Ag1 O8 S2 Sc1 (C2/m); ML-HSE; predicted energy gap 5.24 eV
Cu2 Fe1 O8 Ta2 (C2/c); ML-HSE; predicted energy gap 1.95 eV
Pb2TiReO6 (C2/m); ML-HSE; predicted energy gap 0.88 eV
Fe2 Ni1 Pd8 (C2/m); ML-HSE; predicted energy gap 0.00 eV
As1 Fe3 P2 (Imm2); ML-HSE; predicted energy gap 0.00 eV
B2 Ge2 Pt3 (C2/m); ML-HSE; predicted energy gap 0.00 eV
Tl2SrAs2O7 (C2); ML-GW (G0W0 from r2SCAN); predicted energy gap 5.50 eV
Be1 Ga1 P3 Si1 (P222); ML-HSE; predicted energy gap 1.83 eV
LiZnBTe3 (Cm); ML-G0W0 with spin-orbit coupling; predicted energy gap 2.19 eV
S2 Se2 Tl3 V1 (Fmm2); ML-HSE; predicted energy gap 1.94 eV
As1 K1 (I4/mcm); ML-HSEsol; predicted energy gap 1.22 eV
Sn1 Sr7 Te8 (R3m); ML-G0W0 with spin-orbit coupling; predicted energy gap 2.27 eV
Fr1 I6 Li5 (C2/m); ML-HSE; predicted energy gap 4.85 eV
Mo2 O11 Sr1 Ta2 (P-31c); ML-GW (G0W0 from r2SCAN); predicted energy gap 1.52 eV
Al1 Cu1 F4 (Pbca); ML-HSE06+D3; predicted energy gap 3.69 eV
La2YRh9 (R-3m); ML-HSE; predicted energy gap 0.00 eV
Sc5O5N (Cm); ML-GW (G0W0 from HSE06); predicted energy gap 0.80 eV
Ca1 Mg1 O8 S2 (P-4n2); ML-HSE; predicted energy gap 7.70 eV
ZnRh2SiS6 (I41/amd); ML-HSE; predicted energy gap 1.91 eV
Ca2Sc3Al3Si2P10 (P63mc); ML-HSE; predicted energy gap 0.54 eV
Sr7Mn16GeF48 (P31m); ML-HSE; predicted energy gap 4.44 eV
Ca4 Mg1 Pb3 (I4/mcm); ML-HSE; predicted energy gap 0.00 eV
Ag1 Au2 Ga3 O6 (C2/m); ML-G0W0 with spin-orbit coupling; predicted energy gap 1.40 eV
Cs6Rb6BaBi4P (P3m1); ML-HSE; predicted energy gap 0.00 eV